Surrogate-model predictions for possibly hypothetical materials (not calculations):

With ML-r2SCAN, we obtain for Ni₃ZrSe₄ in No. 215 a B0 of 40.9 GPa.
With ML-HSE06, we obtain for a (1 1 2)-oriented NaSr(O₂)₂ surface in No. 12 (from the bulk band edges) an ionisation energy of 5.50 eV.